xenotime erbium orthophosphate, zirconium atom occupying an erbium lattice site; ML-r²SCAN with HSE06 band edges (remark: further charges may be stable; 4f levels left out); (-1/0) charge transition level above the VBM 7.61 eV
Rb2MgCdAs2 in No. 115; ML-DFT-HSE06; predicted bandgap 1.18 eV
melt-quenched amorphous Ge31.3Lu4.3O55.4N9; ML-r²SCAN+rVV10 (remark: a learned potential made the glass); Young's modulus (Y) 71 GPa
Ag2InAlTe4 in I-4, Pd on In's site, in the growth that favours it most; ML-r²SCAN+rVV10 with HSE06 band edges (remark: further charges may be stable); defect formation energy at mid-gap 1.40 eV
YAgSn in No. 186, neutral silver-site vacancy, Ag-rich; ML-DFT-r2SCAN; formation energy 0.87 eV
LaGdBi30O16Se32 in No. 6; ML-r²SCAN+rVV10; predicted bandgap 1.07 eV
BiPdO3 in No. 62; ML-DFT-r2SCAN; bulk elastic modulus 145 GPa
Sc6TeO12 in No. 148, bromine atom occupying a tellurium lattice site, growth conditions giving the lowest defect formation energy; ML-r²SCAN with HSE06 band edges (remark: further charges may be stable); defect formation energy at mid-gap 2.28 eV
CuAu(101) in contact with LaAlO3(10−14) (rhombohedral perovskite structure); ML-r²SCAN+rVV10 with HSE06 band edges; φ_Bn 1.84 eV
Hf4IrCu in No. 123; ML-DFT-r2SCAN; predicted bandgap 0.00 eV
melt-quenched amorphous Nb-Ge-O (cation ratio Nb:Ge = 71:29); ML-DFT-r2SCAN (remark: a learned potential made the glass); static dielectric constant 15.7
Na2CoSiO4 in Pc; ML-HSE06, on the structure from r²SCAN+U; high-frequency dielectric constant ε_∞ 2.59
Hg0.5Zn0.1875Mg0.3125Se/Ga0.5Al0.5Sb heterojunction, pseudomorphic on InAs(001); ML-HSE06 with spin–orbit coupling (remark: this method failed a lab check); valence band discontinuity ΔE_v (positive if higher in Hg0.5Zn0.1875Mg0.3125Se) -1.08 eV
Hg0.3125Mg0.6875S0.3125Se0.6875/Ga0.1875Al0.8125Sb heterojunction, pseudomorphic on InP(001); ML-HSE06 with spin–orbit coupling (remark: this method failed a lab check); valence band discontinuity ΔE_v (positive if higher in Hg0.3125Mg0.6875S0.3125Se0.6875) -1.79 eV
Al3Sc(111) in contact with SrF2(110) (fluorite structure); ML-r²SCAN+rVV10 with HSE06 band edges; φ_Bn 2.89 eV
Rb2GeTe3 (10-10) in No. 157; ML-r²SCAN+rVV10; ionisation energy 3.94 eV